## monoclinic Ba₃SrZnO₅ in No. 4
ML-hybrid DFT (HSE06) results
estimated band gap E_g: 4.01 eV

## monoclinic GaTi₂SiN₅ in No. 11
ML-GW (G₀W₀@r2SCAN) results
estimated band gap E_g: 1.85 eV

## monoclinic CdPb₂BrClO₂ in No. 9
ML-hybrid DFT (HSE06) results
estimated band gap E_g: 3.49 eV

## V3MoSe8 in Pm
ML-hybrid DFT (HSE06) results
estimated band gap E_g: 0.05 eV

## triclinic C₃₀H₃₇PO₆ in No. 1
ML-hybrid DFT (HSE06) results
estimated band gap E_g: 4.53 eV

## rhombohedral Ca₃₂OS₃₁ in No. 160
ML-hybrid DFT (HSE06) results
estimated band gap E_g: 3.44 eV

## tetragonal Rb₂SnBr₂F₄ in No. 139
ML-hybrid DFT (HSE06) results
estimated band gap E_g: 4.94 eV

## monoclinic CsCoMnCl₆ in No. 5
ML-hybrid DFT (HSE06) results
estimated band gap E_g: 2.39 eV

## orthorhombic Li₂MoO₄ in No. 62
ML-hybrid DFT (HSE06) results
estimated band gap E_g: 5.79 eV

## monoclinic Ag₂CeF₈ in No. 12
ML-hybrid DFT (HSE06) results
estimated band gap E_g: 2.49 eV

## orthorhombic YThTaO₆ in No. 19
ML-hybrid DFT (HSE06) results
estimated band gap E_g: 5.71 eV

## tetragonal HgMg₁₆Be₁₅Te₃₂ in No. 119
ML-HSEsol results
estimated band gap E_g: 2.64 eV

## cubic ordered Hf₀.₅Ti₀.₅O₂ in No. 217
ML-GW (G₀W₀@r2SCAN) results
estimated band gap E_g: 5.60 eV

## trigonal ordered Na₀.₅Li₀.₅Te₃ in No. 156
ML-hybrid DFT (HSE06) results
estimated band gap E_g: 0.05 eV

## orthorhombic Ba₂NbCu₃NiMoO₁₂ in No. 25
ML-hybrid DFT (HSE06) results
estimated band gap E_g: 1.66 eV

## trigonal TiSeO₃ in No. 156
ML-hybrid DFT (HSE06) results
estimated band gap E_g: 2.14 eV